Surrogate-model predictions

crystal & functional & remark & ideal work of separation (W$_{sep}$) [J m⁻²] \\
\hline
Im-3m W(100) on P21/c Ag2SiS3(001) & ML-predicted r2SCAN+rVV10 & this method failed a lab check: work of separation & 2.43 \\
P4/nmm BiOF(001)/Fm$\bar{3}$m Cs$_{2}$PbCl$_{6}$(100) & ML-predicted r2SCAN+rVV10 & - & 0.18 \\
I4/mmm Sm$_{2}$O$_{2}$Te(103)/R$\bar{3}$m TlBiTe$_{2}$(0001) & ML-predicted r2SCAN+rVV10 & - & 0.34 \\
P$\bar{3}$m1 CaZn$_{2}$As$_{2}$(10$\bar{1}$1)/P3$_{1}$21 Se(10$\bar{1}$0) & ML-predicted r2SCAN+rVV10 & - & 0.48 \\
Fm-3m HfN(100) on R-3m CaUO4(01-12) & ML-predicted r2SCAN+rVV10 & this method failed a lab check: work of separation & 2.87 \\
P63/mmc MoS2(0001) on R-3 MgPdF6(01-12) & ML-predicted r2SCAN+rVV10 & - & 0.28 \\
Pa$\bar{3}$ RuTe$_{2}$(100)/I4/mmm Ba$_{2}$SnO$_{4}$(001) & ML-predicted r2SCAN+rVV10 & - & 0.39 \\
Fm$\bar{3}$m ZrB$_{12}$(100)/P2$_{1}$/c TaON(100) & ML-predicted r2SCAN+rVV10 & this method failed a lab check: work of separation & 2.31 \\